Estimated by a model fitted to DFT

Crystal	Space group	System	Functional	Remark	Result
β-Si3N4	-	zirconium–aluminum defect pair (Zr_Si–Al_Si)	ML-estimated HSE06 hybrid DFT	shallow levels aren't counted	acceptor level (0/−1) above E_v 0.69 eV
alpha-Al2O3	R-3c, #167	chlorine–beryllium defect pair (Cl_O–Be_Al)	ML-predicted HSE06 hybrid DFT	shallow levels aren't counted	donor level (+1/0) above E_v 0.83 eV
wurtzite GaN	P63mc	W on Ga's site next to interstitial Na	estimated HSE06 hybrid DFT	shallow levels aren't counted	donor level (+1/0) above E_v 3 eV
α-quartz SiO2	P3221	F on O's site next to interstitial N	ML-estimated HSE06 hybrid DFT	shallow levels aren't counted	donor level (+1/0) above E_v 1.34 eV